# Surrogate-model predictions

Task: estimate the ML-r2SCAN+rVV10 result for amorphous Hf–Ta–O (26.2 at.% Hf, 6.1 at.% Ta and 67.7 at.% O) (remark: a learned potential made the glass).
Answer: formation energy -3.59 eV/atom